Estimates, from a fitted model

Columns: ML-estimated dielectric constant; ML-estimated thermal conductivity [W/(m K)]; ML-estimated melting temperature T_m [K]; ML-estimated θ_D [K]
Sr5Ta2.95Nb1.05O15 is 33.6 1.5 2037 400
CaAl0.16Fe0.92Si1.536Ge0.384O6 [C2/c] is 9.4 2.8 1570 570
Nd2V2GeO10 is 13.4 2.9 1664 420
CaCo0.92Al0.16Ge0.096Si1.824O6 is 8.5 3.5 1631 610
Sr6Ti3Ge6Mo2O30 is 18.9 1.5 1491 410
Sr2Au2O5 is 10.7 3.1 1544 310
SrSi2N2O2 is 9.2 4.6 1858 570
NdInS3 [Pnma] is 21.1 1.1 1456 280
As2S2O3 is 8.1 2.5 480 220
Nd3MoO6Cl3 is 16.5 1.5 1606 330
Na0.015K0.035Ti0.02Mg0.93O is 10.9 10 2378 810
RbNaP2Se6 is 9.4 0.8 721 150
NaPrP4O12 is 7.3 1.9 1188 440
LiCaGaTe3 is 14.7 1.0 1070 190
NdGa3O6 is 13.3 4.9 1954 470
Lu2MoPbO7 is 23.7 1.4 1662 310
rhombohedral Ag2SiSeO6 [R3] is 8.5 1.4 873 280
orthorhombic Na2Mg2S3O12 [Pbcn] is 6.4 2.5 1075 510
rhombohedral NaSn2BiO6 [R3c] is 27.6 2.9 1575 450
Sr2Ti(SiS4)2 is 16.0 1.0 1272 300
TlCe2O3H is 23.6 1.5 1564 260
Ba2Pb2CuO7 is 19.1 1.6 1465 280
Mg0.94Mn0.06O is 10.8 15 2521 880
AlHO11Si4Zn is 5.5 2.7 1384 550